Estimates, from a fitted model

compound | ML-estimated formation enthalpy [eV/atom]
LaMn2Re4SnAu: -0.13
Rh$_{2}$Si (rhodium silicide): -0.72
CrSi6As9: -0.15
Cu$_{0.32}$Bi$_{2}$O$_{0.3}$Se$_{2.7}$: -0.39
Ba$_{3}$Mn$_{2}$Zn$_{3}$C$_{6}$O$_{22}$: -2.1
GdGa$_{3}$ intermetallic: -0.58
Na$_{3}$Al$_{3}$NiF$_{12}$ (sodium aluminum nickel fluoride): -3.4
La(NaS)$_{3}$: -1.7